Within ML-r²SCAN, La2PrMg2CoSi4Mo (Pmmm) (remark: 4f levels left out) is found to have an estimated band gap of 0.00 eV.
Within ML-r2SCAN+rVV10 with HSE06 band edges, Au(001) on CaSnO3(001) (orthorhombic perovskite structure) is found to have a Φ_Bn of 1.30 eV.
ordered ZnTe0.25S0.75 (P-43m) was studied in ML-r2SCAN and r2SCAN+rVV10, where its static dielectric constant equals 9.3.
GaAgCd (P6_3/mmc) was studied in ML-r²SCAN, where its incompressibility equals 73 GPa.
the HfAl3/ZnO(10-10) interface was studied in ML-r2SCAN with HSE06 band edges (remark: this method failed a lab check), where its Φ_Bn equals -0.40 eV.
potassium triniobate (KNb3O8) (Cmmm) was studied in ML-r²SCAN, where its hole mass equals 3.16 m0.
a-Ga0.08Si0.08As0.3Te0.27S0.27 was studied in an ML model of a learned potential, where its density (d) equals 4.11 g/cm3.
Within ML-HSE06 with spin–orbit coupling, the InAs/CdSe heterojunction, coherently strained to (001)-oriented ZnSe0.125Te0.875 (remark: this method failed a lab check) is found to have a CBM of CdSe relative to InAs of 0.24 eV.